Machine-learning estimates, not calculations

Si, Mg_Si-P_Si associate
functional: surrogate HSE
Eb (neutral defects, positive if bound): 1.97 eV

alpha-Al2O3 [R-3c], Ta on Al's site next to Ta on Al's site
functional: estimated HSE
Eb (Ta_Al[2+] + Ta_Al[2+] ⇌ (Ta_Al–Ta_Al)[4+], positive if bound): -1.59 eV

InGaZnO4 [P2/m], Ba on Zn's site next to Li on Zn's site, an ordered alloy
functional: surrogate HSE
Eb (Ba_Zn[0] + Li_Zn[−] ⇌ (Ba_Zn–Li_Zn)[−], positive if bound): 0.23 eV

rutile GeO2, K_Ge-H_i associate
functional: ML-HSE
Eb (K_Ge[+] + H_i[+] ⇌ (K_Ge–H_i)[2+], positive if bound): 0.56 eV

quartz (SiO2) [P3_221], Fe_i-O_i associate
functional: ML-HSE
Eb (Fe_i[+] + O_i[0] ⇌ (Fe_i–O_i)[+], positive if bound): 1.79 eV

AlN, Cd_Al-Ti_Al associate
functional: ML-predicted HSE
Eb (Cd_Al[0] + Ti_Al[+] ⇌ (Cd_Al–Ti_Al)[+], positive if bound): 0.2 eV

cuprite Cu2O [Pn-3m], nitrogen hopping between interstitial positions, charge state +3
functional: estimated r²SCAN
migration barrier: 0.97 eV

rocksalt ZrN [Fm-3m], migration of the As_N–v_N pair
functional: estimated r²SCAN
migration barrier: 3.94 eV

bixbyite In2O3 [Ia-3], Sb on In's site next to interstitial Li
functional: estimated HSE
Eb (Sb_In[2+] + Li_i[+] ⇌ (Sb_In–Li_i)[3+], positive if bound): -0.67 eV

2H-MoS2 [P63/mmc], Be on Mo's site next to N on S's site
functional: ML-predicted HSE
Eb (Fermi level at the valence band maximum, positive if bound): 0.38 eV

monoclinic HfO2, P_O-H_i associate
functional: ML-predicted HSE
remark: shallow levels aren't counted
transition level (4+/2+) above Ev: 1.96 eV

HfZrO4 [Pc], Mg on Zr's site next to a vacancy of Zr, an ordered alloy
functional: estimated HSE
remark: shallow levels aren't counted
double acceptor level (−/2−) above Ev: 1.53 eV

wurtzite BeO [P6_3mc], Ta_Be-v_O associate
functional: ML-predicted HSE
remark: shallow levels aren't counted
acceptor level (0/−) below Ec: 2.79 eV

hexagonal La2O3 [P-3m1], Si_La-Cl_i associate
functional: ML-predicted HSE
remark: shallow levels aren't counted
transition level (4+/2+) above Ev: 0.38 eV

CuAu-I ordered InGaAs2 [P-4m2], Sr on In's site next to Zn on Ga's site, an ordered alloy
functional: estimated HSE
Eb (Sr_In[−] + Zn_Ga[−] + h⁺ ⇌ (Sr_In–Zn_Ga)[−], positive if bound): -0.07 eV

c-BAs, Ag_B-Re_B associate
functional: surrogate HSE
Eb (Ag_B[−] + Re_B[0] ⇌ (Ag_B–Re_B)[−], positive if bound): 0.96 eV

hafnon (HfSiO4), La_Hf-S_O associate
functional: surrogate HSE
Eb (neutral defects, positive if bound): 1.65 eV

SnO2 [P42/mnm], Be migration by the vacancy mechanism, rutile, on Sn's site, paired with a vacancy of Sn, charge -6
functional: ML-estimated r²SCAN
migration barrier: 1.84 eV

C [Fd-3m], Cd migration by the vacancy mechanism, diamond-cubic, on C's site, paired with a vacancy of C, charge -1
functional: ML-estimated r²SCAN
migration barrier: 9.48 eV

GaP, Hf_Ga-v_Ga associate
functional: ML-predicted HSE
Eb (Hf_Ga[+] + v_Ga[−] ⇌ (Hf_Ga–v_Ga)[0], positive if bound): 0.69 eV

4H-SiC, substitutional vanadium on the silicon site neighboring the lithium interstitial
functional: ML-predicted HSE
Eb (vanadium_Si[−] + Li_i[+] ⇌ (vanadium_Si–Li_i)[0], positive if bound): 1.12 eV

sinoite (Si2N2O), Cl_N-Hf_Si associate
functional: ML-predicted HSE
Eb (Cl_N[2−] + Hf_Si[0] ⇌ (Cl_N–Hf_Si)[2−], positive if bound): 1.1 eV

GaN, Al_Ga-C_i associate
functional: ML-estimated HSE
remark: shallow levels aren't counted
donor level (+/0) above Ev: 1.84 eV

ZnTe, As_Te-Cl_i associate
functional: surrogate HSE
Eb (neutral defects, positive if bound): 1.25 eV